Learned estimates of DFT results for materials that may not exist (not simulated directly).

formula & symmetry & method & AU \\
\hline
TaVRh2 & P4/mmm & ML-DFT-r2SCAN & 0.6 \\
Cu3PtAu3P & R3 & ML-DFT-r2SCAN & 0.9 \\
monoclinic LaPa₁₂Te₆SeS₄ & C2/m & ML-r²SCAN+rVV10 & 1.2 \\
monoclinic MgSe₂ & C2/m & ML-r²SCAN+rVV10 & 1.5 \\
HfSeS & Cmmm & ML-r²SCAN+rVV10 & 5 \\
rhombohedral TiZn₂O₂ & R3̄m & ML-DFT-r2SCAN & 9 \\
orthorhombic thallium pentasulfide & P2₁2₁2₁ & ML-r²SCAN+rVV10 & 0.6 \\
tetragonal MgZn₂Pd₃F₁₈ & I4̄2d & ML-r²SCAN+U & 0.6 \\